| Compound | Symmetry | Theory | Energy of formation [eV/atom] |
|---|---|---|---|
| Ga2MoAl2 | C2/m | ML-r²SCAN | -0.16 |